# Surrogate-model predictions (not simulated directly)

| compound | space group | system | functional | remark | result |
|---|---|---|---|---|---|
| Zn15PtO16 | Cm | - | ML-r2SCAN | without LO-TO splitting | ω_max(Γ) 595 1/cm |
| C40H24S2 | P-1 | absolute temperature 300 K | ML-r2SCAN+rVV10 | - | isotopically pure lattice thermal conductivity 2.69 W/(m·K) |
| amorphous Si82Ca12B6 oxynitride with 43% N | - | - | ML-r2SCAN with HSE06's shift | a learned potential made the glass; this method failed a lab check | predicted Tauc optical gap 5.22 eV |
| RaMnC2 | P4/nmm | - | ML-r2SCAN+rVV10 | - | shear elastic modulus 31.8 GPa |
| AlxGa1−xP (x = 0.3125)/GaAs1−xSbx (x = 0.0625) on AlP0.9375Sb0.0625(001) | - | - | ML-HSE06 + spin-orbit coupling | this method failed a lab check | barrier height for electrons going from the first layer to the second layer 0.08 eV |
| amorphous As45Te35S20 (at.%) | - | - | ML-HSE06 | a learned potential made the glass | predicted Eg excluding tail states 1.63 eV |
| Pb(111)/LaAlO3(10−10) (rhombohedral perovskite structure) interface | - | - | ML-r2SCAN+rVV10 | this method failed a lab check | interfacial cleavage energy 0.47 J m⁻² |
| Rb2Na4InP11 | Cmce | - | ML-r2SCAN | - | E_f -0.45 eV/atom |
| cesium metaarsenite | Pbcm | - | ML-r2SCAN | - | E_f -1.62 eV/atom |
| fcc platinum | - | dilute limit of Sr doping | ML-r2SCAN | - | E_sol relative to the pure solute element -0.43 eV |
| Sr6Mg3Al2Zn5Ag4 | R-3m | - | ML-r2SCAN | - | shear elastic modulus 18.7 GPa |
| Sc4Al16FePd2W3 | P-62m | (11-21) surface | ML-r2SCAN | - | surface formation energy 1.69 J m⁻² |